Estimated by a model fitted to DFT

Q: What does ML-estimated r2SCAN+rVV10 give for LaTe (100) covered by YPt3 (100)?
A: The work of separation (WoS) is 2.82 J m⁻².

Task: estimate the ML-estimated r2SCAN+rVV10 result for Co2Si (101) covered by Y5Ge3 (0001).
Answer: work of separation (WoS) 3.27 J m⁻²

Task: estimate the ML-estimated r2SCAN+rVV10 result for CaBr2 (110) covered by Ir2Si (001) (remark: this method failed a lab check: work of separation).
Answer: work of separation (WoS) 0.47 J m⁻²

Q: What does ML-estimated r2SCAN+rVV10 give for Cmcm ZrSi2(010) on Pm-3m YZn(100)?
A: The work of separation (WoS) is 3.94 J m⁻².

Task: estimate the ML-estimated r2SCAN+rVV10 result for P4/mmm FePt(001) on R-3 La4Ti3O12(10-14) (remark: this method failed a lab check: work of separation).
Answer: work of separation (WoS) 1.35 J m⁻²

Q: What does ML-estimated r2SCAN+rVV10 give for CoF2 (110) covered by MgWO4 (110)?
A: The work of separation (WoS) is 0.99 J m⁻².

Q: What does ML-estimated r2SCAN+rVV10 give for Pd(001) on CaWO4(001) (scheelite structure) (remark: this method failed a lab check: a work of adhesion's change between two substrates)?
A: The interfacial cleavage energy is 0.75 J m⁻².

Q: What does ML-estimated r2SCAN+rVV10 give for Tl2PtCl6 (100) covered by Rh (100) (remark: this method failed a lab check: work of separation)?
A: The work of separation (WoS) is 0.97 J m⁻².

Q: What does ML-estimated r2SCAN+rVV10 give for Fm-3m PrH2(111) on R-3m RbLuSe2(0001) (remark: this method failed a lab check: work of separation)?
A: The work of separation (WoS) is 0.2 J m⁻².

Q: What does ML-estimated r2SCAN+rVV10 give for RbErO2 (10-14) covered by LuRh2 (110) (remark: this method failed a lab check: work of separation)?
A: The work of separation (WoS) is 1.4 J m⁻².

Task: estimate the ML-estimated r2SCAN+rVV10 result for NdGa2 (10-12) covered by NdMg2 (100).
Answer: work of separation (WoS) 2.28 J m⁻²

Task: estimate the ML-estimated r2SCAN+rVV10 result for RuGa2 (111) covered by WB2 (0001) (remark: this method failed a lab check: work of separation).
Answer: work of separation (WoS) 3.66 J m⁻²